Approximate values: calculated results with some random noise added.

Within the approximate HSE06 (Ansatz, on a learned potential's structure, mesh ang: 24) approximation, the segregation energy per defect for a Σ3 (112) twin boundary in copper with sulfur replacing the host atom at the spacious site takes the value -0.25 eV.
For a system consisting of C on B's site next to a vacancy of N in BN (F-43m) (remark: C_B–v_N can rearrange into a lower defect; v_N can rearrange into a lower defect), the approximate HSE06 Eb (positive means attraction) for neutral pair from neutral constituents is 3.34 eV.
The entry for a La–F defect pair (LaAl–FO) in sapphire (Al₂O₃) records the approximate r²SCAN energy of the lowest-lying structure found with net charge +1 and pair distance 3.86 Å, referenced to the closest pair as about 0.19 eV.
With exchange and correlation described by approximate r²SCAN, the (+4/+2) charge transition level above the VBM for a vacancy–O defect pair (VP–OP) in InP (remark: the host may rearrange around O_P–v_P(+2); at or just beyond a band edge in HSE06) is -0.56 eV.
Property: metastable (0/-1) charge transition level below the CBM; system: a vacancy–Mg defect pair (VIn–MgZn) in ZnGaInO₄ (P2/m, an ordered alloy) (remark: the host may rearrange around Mg_Zn–v_In(0); Mg_Zn–v_In can rearrange into a lower defect); approximate HSE06 value: 2.0 eV.
For reference, the approximate r²SCAN solute-vacancy binding energy (positive when binding is favorable) for the Sn–vacancy pair moving on the Nb sublattice in Nb is 0.45 eV.
This section concerns a H–Y defect pair (Hᵢ–Y_Zr) in zircon-type ZrSiO₄, whose Eb (positive means attraction) for (Y_Zr-Hᵢ)⁰ from Y_Zr⁻¹ + Hᵢ⁺¹ in approximate PBE0 is about 0.31 eV.
At the approximate LDA (Quantum ESPRESSO, on a learned potential's structure) level, the segregation energy per defect for a (101̄3) grain boundary in Ru with interstitial S at site 1 and substitutional S at the loose site is -1.14 eV.
With the approximate HSE06+SOC functional, the change in electron Schottky barrier height for the Sb-on-Si defect in atomic layer 4 (site 1, next to 4 Si atoms) of the Si/amorphous Ti₀.₃₃Si₀.₆₇ junction, sample 3 works out to -0.9 eV.
The short answer is that the approximate PBE0 metastable (+2/+1) charge transition level above the VBM for the O self-interstitial (Oᵢ) in hexagonal La₂O₃ (P3̄m1) (remark: the host may rearrange around O_i(+2)) is about 1.7 eV.
